Surrogate-model predictions for known or invented materials (not first-principles results).

Q: What does ML-HSE give for Hf₃TiAl₃Zn₅ (space group R3)?
A: The estimated band-gap energy is 0.00 eV.

Q: What does ML-r²SCAN give for amorphous Co73Sb19Fe8 oxide (remark: a learned potential made the glass)?
A: The static relative permittivity is 13.6.